Estimated by a model fitted to DFT

crystal; functional; remark; work of separation per unit area [J/m2]
Ni₂In₃(011̄1) (P3̄m1)/Cu₂GeSe₃(010) (Cc) stack; estimated r²SCAN+rVV10; this method failed a lab check: work of separation; 1.2
Ti(0001) (P6₃/mmc)/SrMg₂N₂(101̄1) (P3̄m1) stack; estimated r²SCAN+rVV10; this method failed a lab check: work of separation; 1.62